Surrogate-model predictions

With ML-HSE06, we obtain for the F-on-O substitution adjacent to an interstitial Li atom in monoclinic HfO2 (remark: shallow levels aren't counted) a transition level below conduction band (0/-2) of 0.08 eV.